Machine-learning estimates, not calculations

ML-predicted r²SCAN+rVV10 gives iridium(111) on top of ZrIr$_{3}$(111) an ideal work of separation (W$_{sep}$) of 5.89 J/m². ML-predicted r²SCAN+rVV10 gives Co$_{2}$FeSi(110) on top of lanthanum gallate (100) (remark: this method failed a lab check: work of separation) an ideal work of separation (W$_{sep}$) of 2 J/m². ML-predicted r²SCAN+rVV10 gives Pd$_{2}$B(101) on top of tantalum(110) an ideal work of separation (W$_{sep}$) of 4.57 J/m². ML-predicted r²SCAN+rVV10 gives ZrPtGe(100) on top of MgCu$_{2}$(100) an ideal work of separation (W$_{sep}$) of 3.08 J/m². ML-predicted r²SCAN+rVV10 gives beryllium sulfide (110) on top of lithium sulfide (110) an ideal work of separation (W$_{sep}$) of 0.35 J/m². ML-predicted r²SCAN+rVV10 predicts that titanium diantimonide (112) on top of AuZn(100) has an ideal work of separation (W$_{sep}$) of 1.7 J/m². ML-predicted r²SCAN+rVV10 predicts that Mn$_{2}$Au(001) on top of NdSF(001) (remark: this method failed a lab check: work of separation) has an ideal work of separation (W$_{sep}$) of 1.58 J/m². ML-predicted r²SCAN+rVV10 gives Ir$_{2}$Si(001) on top of palladium(100) an ideal work of separation (W$_{sep}$) of 3.73 J/m². ML-predicted r²SCAN+rVV10 predicts that titanium disilicide (010) (Cmcm) on top of antimony trisulfide (100) (remark: this method failed a lab check: work of separation) has an ideal work of separation (W$_{sep}$) of 1.65 J/m². ML-predicted r²SCAN+rVV10 predicts that digallium pentatelluride (100) on top of KErS$_{2}$(0001) has an ideal work of separation (W$_{sep}$) of 0.34 J/m². ML-predicted r²SCAN+rVV10 gives Pd$_{7}$Se$_{2}$(001) on top of ruthenium disulfide (100) (remark: this method failed a lab check: work of separation) an ideal work of separation (W$_{sep}$) of 1.83 J/m². ML-predicted r²SCAN+rVV10 predicts that PtCoO$_{2}$(0001) on top of Co$_{2}$MnGa(110) has an ideal work of separation (W$_{sep}$) of 5.66 J/m². ML-predicted r²SCAN+rVV10 predicts that Co$_{2}$MnAl(100) on top of copper cadmium tin sulfide (001) (remark: this method failed a lab check: work of separation) has an ideal work of separation (W$_{sep}$) of 2.16 J/m². ML-predicted r²SCAN+rVV10 predicts that iridium triarsenide (110) on top of orthorhombic strontium zirconate (001) has an ideal work of separation (W$_{sep}$) of 1.19 J/m². ML-predicted r²SCAN+rVV10 predicts that AlInAs$_{2}$(100) [zincblende (110)] on top of Ba$_{2}$BiSbO$_{6}$(11-20) has an ideal work of separation (W$_{sep}$) of 1.63 J/m². ML-predicted r²SCAN+rVV10 predicts that barium fluoride (111) on top of zinc metagermanate (0001) has an ideal work of separation (W$_{sep}$) of 0.62 J/m². ML-predicted r²SCAN+rVV10 gives tetrairon nitride (110) on top of Cr$_{3}$C(010) an ideal work of separation (W$_{sep}$) of 6.06 J/m². ML-predicted r²SCAN+rVV10 predicts that AlB2-type yttrium disilicide (10-11) on top of zirconium triselenide (001) (remark: this method failed a lab check: work of separation) has an ideal work of separation (W$_{sep}$) of 0.66 J/m². ML-predicted r²SCAN+rVV10 predicts that hexagonal carbon(0001) on top of cubic cadmium sulfide (110) (remark: this method failed a lab check: work of separation) has an ideal work of separation (W$_{sep}$) of 0.3 J/m². ML-predicted r²SCAN+rVV10 gives ZrNi$_{3}$(0001) on top of NbIr$_{3}$(111) an ideal work of separation (W$_{sep}$) of 5.76 J/m². ML-predicted r²SCAN+rVV10 predicts that ThRh$_{3}$(100) on top of tantalum disulfide (0001) has an ideal work of separation (W$_{sep}$) of 2.58 J/m². ML-predicted r²SCAN+rVV10 predicts that Pm-3m Pd3Sn(111) on Pnma YScO3(110) (remark: this method failed a lab check: work of separation) has an ideal work of separation (W$_{sep}$) of 1.02 J/m². ML-predicted r²SCAN+rVV10 predicts that niobium(110) on top of calcium peroxide (001) (remark: this method failed a lab check: work of separation) has an ideal work of separation (W$_{sep}$) of 8.28 J/m². ML-predicted r²SCAN+rVV10 gives strontium selenide (100) on top of silica(001) (P4$_{1}$2$_{1}$2) an ideal work of separation (W$_{sep}$) of 1.16 J/m². ML-predicted r²SCAN+rVV10 gives TmAu(110) on top of tungsten diphosphide (010) an ideal work of separation (W$_{sep}$) of 2.51 J/m². ML-predicted r²SCAN+rVV10 gives lanthanum oxytelluride (101) on top of praseodymium oxychloride (001) an ideal work of separation (W$_{sep}$) of 0.33 J/m². ML-predicted r²SCAN+rVV10 predicts that NbRu(111) on top of Nb$_{2}$Se(100) has an ideal work of separation (W$_{sep}$) of 2.95 J/m². ML-predicted r²SCAN+rVV10 gives Pd$_{3}$S(110) on top of iron trigallide (101) (remark: this method failed a lab check: work of separation) an ideal work of separation (W$_{sep}$) of 3.58 J/m². ML-predicted r²SCAN+rVV10 gives Co(0001) on LiAlO2(100) (γ-LiAlO2 structure) (remark: this method failed a lab check: a work of adhesion's change between two substrates) a separation work of 0.7 J/m². ML-predicted r²SCAN+rVV10 gives nickel oxide (100) on top of YCuO$_{2}$(11-20) an ideal work of separation (W$_{sep}$) of 1.38 J/m². ML-predicted r²SCAN+rVV10 predicts that LaRu$_{2}$(100) on top of LaCd(100) has an ideal work of separation (W$_{sep}$) of 2.98 J/m². ML-predicted r²SCAN+rVV10 gives titanium monosilicide (001) on top of hafnium dihydride (112) an ideal work of separation (W$_{sep}$) of 2.45 J/m².